Properties predicted by machine learning for materials that may not exist

[ML-G0W0 with spin-orbit coupling] CsKPbCdBr2Cl4 [P21/m]: estimated energy gap = 5.1 eV
[ML-HSE06 hybrid DFT] Zr5TeO13 [Pca21]: estimated energy gap = 4.3 eV
[ML-HSE06 hybrid DFT] ZnSi3ON4 [P21]: estimated energy gap = 5.2 eV
[ML-HSE06 hybrid DFT] Tl4GeS4 [Cc]: estimated energy gap = 2.4 eV
[ML-HSE06 hybrid DFT] KNaHoTaO5 [P4/nmm] (remark: 4f levels left out): estimated energy gap = 5.0 eV
[ML-HSE06 hybrid DFT] YSc14SiNi10Bi14 [C2]: estimated energy gap = 0.0 eV
[ML-HSE06 hybrid DFT] Cs3Pb2Cl7 [I4/mmm]: estimated energy gap = 3.1 eV
[ML-HSE06 hybrid DFT] NaNb6O15F [Amm2]: estimated energy gap = 3.2 eV
[ML-HSE06 hybrid DFT] Ti3In2N [P4132]: estimated energy gap = 0.0 eV
[ML-GW (G0W0 from HSE06)] PbNi(BO3)2 [R-3]: estimated energy gap = 3.4 eV
[ML-GW (G0W0 from r2SCAN)] BeGeN2 [R-3]: estimated energy gap = 5.3 eV
[ML-HSE06 hybrid DFT] K9Ta10V5O42 [P-1]: estimated energy gap = 3.9 eV
[ML-HSE06 hybrid DFT] Cs4Na5Sb2BrCl14 [Pnnm]: estimated energy gap = 4.1 eV
[ML-HSE06 hybrid DFT] RbAg4Cl7 [Immm]: estimated energy gap = 0.0 eV
[ML-HSE06 hybrid DFT] BiCoTeI [P3m1]: estimated energy gap = 1.3 eV
[ML-HSE06 hybrid DFT] BaSrCu4 [Immm]: estimated energy gap = 0.0 eV